Estimates for ideal, clean interfaces

| compound | theory | remark | work of separation [J/m²] |
|---|---|---|---|
| P63/mmc Tc(0001) on P63/mmc Nb2AlC(10-10) | ML-r2SCAN+rVV10 | - | 3 |
| Al$_2$O$_3$(01$\bar{1}$2) (corundum type) with a CuZn(110) overlayer | ML-r2SCAN+rVV10 | this method failed a lab check: a work of adhesion's change between two substrates | 1 |
| Pnnm CrB4(100) on F-43m CdSe(100) | ML-r2SCAN+rVV10 | this method failed a lab check: work of separation | 2.2 |
| α-Pt$_2$Si(101) with a trigonal Ag$_2$F(01$\bar{1}$1) overlayer | ML-r2SCAN+rVV10 | - | 1.6 |
| tetragonal InPS$_4$(100) with an orthorhombic SiSe$_2$(010) overlayer | ML-r2SCAN+rVV10 | - | 0.2 |
| P6/mmm YGa2(10-11) on P63/mmc Hf(10-10) | ML-r2SCAN+rVV10 | - | 3 |
| monoclinic NdS$_2$(100) with an orthorhombic LiC(011) overlayer | ML-r2SCAN+rVV10 | - | 0.6 |
| Fe(110) on Ti2N(111) (anti-rutile structure) | ML-r2SCAN+rVV10 | this method has passed no lab check, and failed one on pairs that react | 3.6 |
| Ibam Ti6Ge5(110) on P-6m2 TaN(10-10) | ML-r2SCAN+rVV10 | - | 2.4 |
| orthorhombic BaTiO$_3$(010) with a rhombohedral NaTmS$_2$(10$\bar{1}$4) overlayer | ML-r2SCAN+rVV10 | - | 0.8 |
| Pb(001) on ZrO2(−111) (baddeleyite structure) | ML-r2SCAN+rVV10 | this method failed a lab check: a work of adhesion's change between two substrates | 0.4 |
| oP$_{10}$-CrB$_4$(100) with a monoclinic CoGe(001) overlayer | ML-r2SCAN+rVV10 | - | 4.8 |
| P42/mmc PtS(101) on C2/m As2Te3(201) | ML-r2SCAN+rVV10 | - | 0.5 |
| tetragonal LiOH(001) with a tetragonal SnO(001) overlayer | ML-r2SCAN+rVV10 | - | 0.2 |
| Im-3m Ta(100) on P63/mmc MoS2(0001) | ML-r2SCAN+rVV10 | this method failed a lab check: work of separation | 2.2 |
| trigonal SnS$_2$(0001) with a cubic RhSi(111) overlayer | ML-r2SCAN+rVV10 | this method failed a lab check: work of separation | 1.6 |